Zr4GaSi [No. 51]
functional: ML-r2SCAN meta-GGA
G-modulus: 68 GPa

AgBO2 [Cc], Be on B's site
functional: ML-HSE06 hybrid DFT
remark: further charges may be stable
trap level E_t − E_v (1−/0): 0.32 eV